These calculated values have been blurred a little, so none is exact

BAs, Al(i) in the +1 charge state, zinc-blende / approximate HSE06 (remark: In r2SCAN a form with the displaced host atom further from the guest, or the host further rearranged, lies up to 0.7 eV below the lowest compact form) / activation energy for migration (in all three dimensions) 1.23 eV
Al2O3, Br_int(-1), θ-phase / approximate r2SCAN (remark: In r2SCAN a form with the displaced host atom further from the guest, or the host further rearranged, lies up to 0.5 eV below the lowest compact form) / diffusion barrier (along [0 1 0]) 1.45 eV
bixbyite Y2O3, Ru atom at an interstitial site in charge state +2 / approximate r2SCAN (remark: At the highest saddle the closed shell isn't the lowest electronic state; If the spin changes on the way, to 2 unpaired electrons, the barrier in r2SCAN could be as low as 3.00 eV; If the spin changes on the way, to 2 unpaired electrons, the barrier in HSE06 could be as low as 3.08 eV; If the spin changes on the way, to 4 unpaired electrons, the barrier in r2SCAN in the smaller cell could be as low as 3.35 eV) / migration barrier (in all three dimensions) 4.07 eV
orthorhombic Si2N2O, In interstitial in the +1 charge state / approximate r2SCAN / rate-limiting migration barrier (along [0 0 1]) 0.69 eV
monoclinic HfO2, mobile interstitial H carrying total charge +1 / approximate r2SCAN / migration enthalpy (within the (1 0 0) plane) 0.71 eV
NiSi, Mo on the Ni site paired with a Ni vacancy, orthorhombic / approximate r2SCAN / migration enthalpy (along [0 1 0]) 2.66 eV
HfZrO4 (space group Pc), Mn migration by the interstitial mechanism, ordered ferroelectric, charge 0, unpaired electrons: 1 / approximate r2SCAN (remark: If the spin changes on the way, to 3 unpaired electrons, the barrier in r2SCAN could be as low as 1.76 eV; If the spin changes on the way, to 3 unpaired electrons, the barrier in HSE06 could be as low as 1.50 eV) / migration barrier (along [1 0 0]) 2.05 eV
WS2, Ru on interstitial sites carrying total charge 0, bulk 2H, unpaired electrons: 2 / approximate HSE06 / migration enthalpy (within the (0 0 1) plane) 0.76 eV
WSe2 (space group P63/mmc), iron migration by the interstitial mechanism, bulk 2H, charge 0, unpaired electrons: 2 / approximate r2SCAN / migration energy (within the (0 0 1) plane) 0.65 eV
GaP (space group F-43m), interstitial Ar diffusion, zinc-blende, charge 0 / approximate HSE06 / migration barrier (in all three dimensions) 1.14 eV
GeO2, interstitially diffusing Br in charge state +1, rutile / approximate r2SCAN / migration energy (along [0 0 1]) 1.09 eV
AlAs (space group F-43m), interstitially diffusing S [0], zinc-blende / approximate HSE06 / hopping barrier for long-range diffusion (in all three dimensions) 1.11 eV
SnO (space group P4/nmm), interstitial Co diffusion, tetragonal, charge +1, unpaired electrons: 2 / approximate r2SCAN / energy barrier for diffusion (excluding formation) (within the (0 0 1) plane) 0.93 eV
ZrSiO4 (space group I41/amd), Na migration by the interstitial mechanism, zircon-type, charge +1 / approximate HSE06 / kinetic barrier to long-range diffusion (along [0 0 1]) 0.23 eV
TiN (space group Fm-3m), Ta_Ti-V_Ti pair, rock-salt / approximate r2SCAN / migration barrier (in all three dimensions) 4.92 eV
cuprite Cu2O, Zn interstitial carrying total charge 0 / approximate r2SCAN / migration barrier (in all three dimensions) 0.76 eV